Estimated by a model fitted to DFT

Task: estimate the ML-estimated r²SCAN+rVV10 result for a film of Pna2₁ LiB₃O₅(100) on P2/c InTaO₄(010).
Answer: work per unit area to separate the interface into two free surfaces 1.04 J/m^2

Task: estimate the ML-estimated r²SCAN+rVV10 result for a film of Fd3̄m LiZn(100) on R3̄ Ba₂BiSbO₆(011̄2) (remark: this method failed a lab check: work of separation).
Answer: work per unit area to separate the interface into two free surfaces 0.82 J/m^2

Q: What does ML-estimated r²SCAN+rVV10 give for a film of Fddd TiSi₂(010) on P6₃/mmc C(0001)?
A: The work per unit area to separate the interface into two free surfaces is 0.28 J/m^2.

Task: estimate the ML-estimated r²SCAN+rVV10 result for a film of Pmmn Cu₃Ge(100) on Fm3̄m CeO₂(111) (remark: this method failed a lab check: work of separation).
Answer: work per unit area to separate the interface into two free surfaces 0.94 J/m^2

Task: estimate the ML-estimated r²SCAN+rVV10 result for a film of F4̄3m BN(100) on Fd3̄m MgAl₂O₄(100).
Answer: work per unit area to separate the interface into two free surfaces 3.21 J/m^2

Task: estimate the ML-estimated r²SCAN+rVV10 result for a film of Pnma CaZrO₃(100) on P2₁3 ZrOS(110).
Answer: work per unit area to separate the interface into two free surfaces 1.97 J/m^2

Q: What does ML-estimated r²SCAN+rVV10 give for TiN(001) deposited on B-ended VB₂(0001) (remark: this method has passed no lab check, and failed one on pairs that react)?
A: The reversible work per unit area to separate the interface into two free surfaces is 2.61 J/m^2.

Q: What does ML-estimated r²SCAN+rVV10 give for a film of P4/mbm Nb₃B₂(100) on Pnma ZrPtGe(001)?
A: The work per unit area to separate the interface into two free surfaces is 3.89 J/m^2.

Q: What does ML-estimated r²SCAN+rVV10 give for P63/mmc Mg(10-11) on P42/mmc PtS(112) (remark: this method failed a lab check: work of separation)?
A: The work per unit area to separate the interface into two free surfaces is 2.66 J/m^2.

Task: estimate the ML-estimated r²SCAN+rVV10 result for a film of R3̄m CuGaO₂(011̄2) on Cmcm SnSe(010).
Answer: work per unit area to separate the interface into two free surfaces 0.64 J/m^2

Task: estimate the ML-estimated r²SCAN+rVV10 result for F-43m ZnS(110) on Pnma LaGaO3(100).
Answer: work per unit area to separate the interface into two free surfaces 1.35 J/m^2

Task: estimate the ML-estimated r²SCAN+rVV10 result for a film of Pm3̄m YAg(100) on P6₃/mmc LiO(112̄0) (remark: this method failed a lab check: work of separation).
Answer: work per unit area to separate the interface into two free surfaces 6.77 J/m^2

Q: What does ML-estimated r²SCAN+rVV10 give for a film of P6/mmm CoSn(101̄0) on P6₃/mmc La(0001)?
A: The work per unit area to separate the interface into two free surfaces is 2.93 J/m^2.

Task: estimate the ML-estimated r²SCAN+rVV10 result for Fm-3m Th(111) on P63/mmc YSF(0001) (remark: this method failed a lab check: work of separation).
Answer: work per unit area to separate the interface into two free surfaces 0.97 J/m^2

Q: What does ML-estimated r²SCAN+rVV10 give for a film of P6̄m2 WC(101̄0) on P2₁3 PdGa(110)?
A: The work per unit area to separate the interface into two free surfaces is 2.79 J/m^2.

Task: estimate the ML-estimated r²SCAN+rVV10 result for a film of F4̄3m CdSe(100) on Pm3̄m CsPbBr₃(100).
Answer: work per unit area to separate the interface into two free surfaces 0.59 J/m^2